# Output of a DFT surrogate for possibly hypothetical materials (not simulated directly)

Q: What does ML-r2SCAN+rVV10 give for CaTe(100) surface (Fm-3m, no. 225)?
A: The surface formation energy is 0.45 J/m^2.

Q: What does ML-r2SCAN+rVV10 with HSE06 band edges give for Fm-3m SrSe(100) on P21/c Pb2O3(100)?
A: The ΔEv (SrSe relative to Pb2O3) is 0.94 eV.

Q: What does ML-r2SCAN+U give for Cu4NiO5 (C2/c, no. 15)?
A: The G is 49 GPa.

Q: What does ML-r²SCAN give for amorphous silicon tantalum yttrium oxynitride (Ta/(Si+Ta+Y) = 0.2, Y/(Si+Ta+Y) = 0.12, N/(N+O) = 0.4) (remark: a learned potential made the glass)?
A: The energy of formation (E_form) is -2.18 eV/atom.

Q: What does ML-r2SCAN+rVV10 give for RuTe7Se32 (P1)?
A: The predicted E_gap is 0.51 eV.

Q: What does ML-r2SCAN+rVV10 give for amorphous Zn64Se23Si13 oxide (remark: a learned potential made the glass)?
A: The formation energy relative to the pure elements is -1.78 eV/atom.

Q: What does ML-r2SCAN+rVV10 with HSE06 band edges give for P-3m1 Ag2F(01-11) on P-4m2 Ga2AsP(100) [zincblende (110)] (remark: this method failed a lab check)?
A: The electron Schottky barrier is 1.34 eV.

Q: What does an ML model of a dielectric-dependent hybrid + spin-orbit coupling give for the Ba0.5Sr0.5ZrO3–SrZrO3 heterointerface, (001) orientation, at the in-plane lattice constant of Ba0.5Pb0.5Hf0.25Sn0.75O3 (remark: this method failed a lab check)?
A: The ΔEv (Ba0.5Sr0.5ZrO3 relative to SrZrO3) is 0.05 eV.

Task: estimate the ML model of an optimally tuned hybrid result for S4O9 (R-3c, no. 167).
Answer: predicted E_gap 6.78 eV

Task: estimate the ML-r2SCAN+rVV10 with HSE06 band edges result for a TiN(100)/SnO2(100) Schottky contact, fit 2 (remark: this method failed a lab check).
Answer: electron Schottky barrier -0.52 eV

Task: estimate the ML-r²SCAN result for LiW3Os4(10-10) surface (R-3m, no. 166).
Answer: vacuum work function 4.38 eV

Task: estimate the ML-PBE0 result for Ba2GeO3(CSr2) (P-62m, no. 189).
Answer: predicted E_gap 1.74 eV

Q: What does ML-r2SCAN+rVV10 with HSE06 band edges give for a PtSi(101)/rhombohedral MoS2(0001) Schottky contact (remark: this method failed a lab check)?
A: The electron Schottky barrier is 0.57 eV.

Task: estimate the ML-r2SCAN with hybrid band edges result for the Ti0.8Zr0.2O2/GaN insulator-semiconductor interface (remark: a learned potential made the glass; this method failed a lab check).
Answer: conduction band offset (Ti0.8Zr0.2O2 relative to GaN) 0.67 eV

Task: estimate the ML-r²SCAN result for SnRuSbO6 (P4_2nm, no. 102) (calculated at 300 K).
Answer: lattice thermal conductivity κ_pure of isotopically pure material 33 W/(m K)

Task: estimate the ML-r2SCAN with HSE06 band edges result for LaIr5 on an AlGaAs2(110) substrate (remark: this method failed a lab check).
Answer: electron Schottky barrier 0.83 eV